Estimates, from a fitted model

For each compound: ML-estimated enthalpy of formation [eV per atom]; ML-estimated α_L [10⁻⁶/K]; ML-estimated incompressibility [gigapascals]; ML-estimated thermal conductivity [W/(cm K)]
Ba(AgO)2 | -1.30 12.5 67 0.011
HfGaRh2 (Fm-3m) | -0.99 10.2 210 0.25
Cr0.998Mn0.002O2 | -2.07 6.5 240 0.14
K6Ca4P4S3O23 | -2.60 21.0 52 0.015
SmAgF4 | -3.23 17.4 80 0.013
La5Ti2 | -0.04 9.7 33 0.046
TaH9N3Br5 (P21/c) | -0.67 30.4 12 0.010
Bi5Pb3V | -0.05 21.0 39 0.050
Ba3Ta2P2O13 | -3.16 8.0 80 0.019
ZnTc6SeO25 | -1.34 23.7 26 0.022
Nb7.06Ni5.94 (R-3m) | -0.23 9.1 210 0.14
H3Sb | 0.28 26.4 6.5 0.055
SrCo4O7 | -1.58 10.0 130 0.042
Ge2Pd | -0.34 14.5 120 0.25
Na2ZnH4 | -0.22 34.6 20 0.025
Ni3GaN | -0.28 11.4 190 0.16
RbNa2H6N3 | -0.33 27.2 18 0.021
KSe (dipotassium diselenide) | -1.10 32.3 18 0.011
YBrO | -3.31 17.5 43 0.039
Ba3P | -0.69 26.0 13 0.040
HfSn3 | -0.32 14.9 80 0.26
Pr3N4 | -1.36 11.2 120 0.032
Mn2InB | -0.14 13.9 110 0.14
GdIO | -2.96 16.5 38 0.027